## C dissolved in W at 550 K
ML-DFT-r2SCAN results
grain-boundary segregation free energy ΔG_seg: -2.85 eV

## Cr dissolved in Cu at 500 K
ML-DFT-r2SCAN results
grain-boundary segregation free energy ΔG_seg: -0.31 eV

## P dissolved in Ir at 600 K
ML-DFT-r2SCAN results
grain-boundary segregation free energy ΔG_seg: -1.78 eV

## Sn dissolved in Cu at 450 K
ML-DFT-r2SCAN results
grain-boundary segregation free energy ΔG_seg: -0.63 eV

## Tl dissolved in Cu at 850 K
ML-DFT-r2SCAN results
grain-boundary segregation free energy ΔG_seg: -0.72 eV

## Li dissolved in Au at 600 K
ML-DFT-r2SCAN results
grain-boundary segregation free energy ΔG_seg: -0.08 eV

## Ta dissolved in Au at 550 K
ML-DFT-r2SCAN results
grain-boundary segregation free energy ΔG_seg: -0.16 eV

## Cd dissolved in W at 650 K
ML-DFT-r2SCAN results
grain-boundary segregation free energy ΔG_seg: -1.44 eV

## La dissolved in Ni at 400 K
ML-DFT-r2SCAN results
grain-boundary segregation free energy ΔG_seg: -2.19 eV

## H in Al at 850 K
ML-DFT-r2SCAN results
grain-boundary segregation free energy ΔG_seg: -0.18 eV

## Re dissolved in W at 600 K
ML-DFT-r2SCAN results
grain-boundary segregation free energy ΔG_seg: -0.57 eV

## K dissolved in Ni at 550 K
ML-DFT-r2SCAN results
grain-boundary segregation free energy ΔG_seg: -2.01 eV

## In dissolved in Cu at 900 K
ML-DFT-r2SCAN results
grain-boundary segregation free energy ΔG_seg: -0.54 eV

## lithium in hexagonal close-packed cobalt at 750 K
ML-DFT-r2SCAN results
grain-boundary segregation free energy ΔG_seg: -0.19 eV

## Br dissolved in Rh at 550 K
ML-DFT-r2SCAN results
grain-boundary segregation free energy ΔG_seg: -1.42 eV

## Ca dissolved in Pt at 700 K
ML-DFT-r2SCAN results
grain-boundary segregation free energy ΔG_seg: -0.78 eV

## Mn dissolved in Cu at 700 K
ML-DFT-r2SCAN results
grain-boundary segregation free energy ΔG_seg: -0.23 eV

## Au dissolved in Pt at 400 K
ML-DFT-r2SCAN results
grain-boundary segregation free energy ΔG_seg: -0.19 eV

## Hf dissolved in Cu at 500 K
ML-DFT-r2SCAN results
grain-boundary segregation free energy ΔG_seg: -0.86 eV

## In dissolved in Pt at 550 K
ML-DFT-r2SCAN results
grain-boundary segregation free energy ΔG_seg: -0.18 eV

## C dissolved in Ru at 550 K
ML-DFT-r2SCAN results
grain-boundary segregation free energy ΔG_seg: -1.08 eV

## Tl dissolved in Ag at 800 K
ML-DFT-r2SCAN results
grain-boundary segregation free energy ΔG_seg: -0.23 eV

## Ru dissolved in Al at 650 K
ML-DFT-r2SCAN results
grain-boundary segregation free energy ΔG_seg: -0.48 eV

## Ta dissolved in Ti at 650 K
ML-DFT-r2SCAN results
grain-boundary segregation free energy ΔG_seg: -0.21 eV

## F in hcp Co at 500 K
ML-DFT-r2SCAN results
grain-boundary segregation free energy ΔG_seg: -1.15 eV

## Ca dissolved in Cu at 700 K
ML-DFT-r2SCAN results
grain-boundary segregation free energy ΔG_seg: -1.35 eV

## Pt dissolved in Rh at 600 K
ML-DFT-r2SCAN results
grain-boundary segregation free energy ΔG_seg: -0.22 eV

## Y dissolved in Al at 750 K
ML-DFT-r2SCAN results
grain-boundary segregation free energy ΔG_seg: -0.91 eV

## Mg dissolved in Ni at 900 K
ML-DFT-r2SCAN results
grain-boundary segregation free energy ΔG_seg: -0.55 eV

## Bi dissolved in Rh at 550 K
ML-DFT-r2SCAN results
grain-boundary segregation free energy ΔG_seg: -0.94 eV

## Cu dissolved in Au at 450 K
ML-DFT-r2SCAN results
grain-boundary segregation free energy ΔG_seg: -0.14 eV

## Tc dissolved in Al at 400 K
ML-DFT-r2SCAN results
grain-boundary segregation free energy ΔG_seg: -0.29 eV